ML-r²SCAN gives the (131) surface of Sc2CoGe2 (scandium cobalt germanide) (space group C2/m) an E_vac − EF of 4.07 eV.

ML-r²SCAN predicts that the (21-31) surface of Ta5SnPt intermetallic (space group P-6) has an E_vac − EF of 4.14 eV.

ML-r²SCAN predicts that the (102) surface of ScIn3O3 (space group P1) has an E_vac − EF of 3.80 eV.

ML-r²SCAN gives the (001) surface of ZrCoAs (space group Pnma) an E_vac − EF of 3.92 eV.

ML-r²SCAN gives the (111) surface of W2ReSi6 (tungsten rhenium silicide) (space group Fmmm) an E_vac − EF of 4.68 eV.

ML-GGA-PBEsol gives the (0001) surface of MgIr4Ga3 intermetallic (space group R-3m) an E_vac − EF of 4.64 eV.

ML-r²SCAN gives the (101) surface of Ru2GeAs (space group P21/m) an E_vac − EF of 4.91 eV.

ML-r²SCAN predicts that the (110) surface of ZrSbSn (space group Cmcm) has an E_vac − EF of 4.40 eV.

ML-r2SCAN+rVV10 gives the (0001) surface of Sr2CuCd intermetallic (space group P63/mmc) an E_vac − EF of 2.73 eV.

ML-r²SCAN gives the (011) surface of Ca3AlGe (calcium aluminum germanide) (space group Fmmm) an E_vac − EF of 2.80 eV.

ML-r²SCAN gives the (10-10) surface of TiAuIn intermetallic (space group P63/mmc) an E_vac − EF of 4.68 eV.

ML-r²SCAN gives the (101) surface of ZrFeMo intermetallic (space group Imma) an E_vac − EF of 3.08 eV.